Estimates, from a fitted model

For each compound: ML-estimated highest phonon frequency ω_max [cm⁻¹]; ML-estimated Young's modulus [gigapascals]; ML-estimated atomic volume Ω [Å³]; ML-estimated Debye temperature [K]; ML-estimated thermal conductivity κ [W/(m K)]
Bi₀.₇Sb₀.₃ (R3̄m) is 120 42 34.2 140 10
K₃SbS₃ (P2₁3) is 320 23 30.3 200 1.0
TlNaK₂F₆ is 490 48 16.18 280 1.8
P₂Pt₃O₈ is 1100 68 13.48 270 7.9
Sr₂Fe₀.₀₉Ni₀.₉₁TeO₆ is 760 130 12.33 390 2.9
TaRbSi₃S₉ is 640 33 24.7 230 1.0
CoZr₃S₆ is 360 110 19.29 350 2.0
Bi3OsS7 is 350 56 22.8 190 1.3
Sn₂Te₅Sb₂ is 150 46 32.0 170 0.54
C₁₆Na₈I₂S₂O₂ (P2₁/c) is 2000 26 17.57 250 1.7
BaTbAsO is 430 90 24.3 260 2.0
LuNaSi₂O₆ is 1100 140 12.16 510 4.2
Sr0.12Ca0.88MoO4 is 890 90 13.26 400 3.5
Li6Ti3O11 is 770 150 9.60 620 2.4
MnLuS₃ is 340 80 20.7 280 1.8
AlFe₃HoTe₃ is 340 70 21.1 220 2.1
S4PbN6 is 1700 23 17.96 190 1.9
CrVNd₂O₆ is 680 210 11.62 470 4.1
Ta₀.₂₅Mo₀.₇₅C is 720 511 10.53 680 41
Hg₀.₇₃Cd₀.₂₇Te is 150 38 33.7 140 1.0
H₂Ca(CN₃)₂ is 3200 49 11.08 410 3.3
Fe2Te9O12 is 630 72 16.76 260 2.1
CsCNF is 1900 14 22.1 140 1.0
MnFeO₃ is 650 190 10.22 530 6.5
HoCsP₂O₇ is 1200 65 16.37 320 1.5
TmSmO₃ is 630 190 14.10 400 2.2
RuDyBaBrO₄ is 700 90 17.07 290 2.3
GeH₂₀C₂₀S₄ is 3200 11 11.35 250 3.2
As₀.₂₅N₀.₇₅ is 1700 42 14.57 290 9
CoEr₂SrO₅ is 730 180 12.90 390 2.0
CrAl₁₄S₂₄ (P1) is 500 80 19.73 410 2.3
CrH₂ is 1400 170 6.82 640 21